Properties predicted by machine learning for real and hypothetical materials (not calculations):

[ML-r²SCAN+rVV10, quasi-harmonic to first order] Ag2SnSe2S (Cmc21): direction-averaged linear expansion coefficient αL(300 K) computed with the r2SCAN functional = 5.0 ppm/K
[ML-r2SCAN meta-GGA] (0 0 1)-oriented La₂Ru₂Cu surface (P4̄2₁m): surface energy γ = 0.85 J m⁻²
[ML-HSE06 hybrid DFT] Li₂CaO₄ (Pnma), neutral oxygen vacancy defect (Vac_O), O-rich: formation enthalpy = 0.45 eV
[ML-r2SCAN meta-GGA] (101̄1)-oriented La₃DyV₂WO₁₄ surface (R3̄m), from the bulk band edges (remark: 4f levels left out): ionization energy = 6.90 eV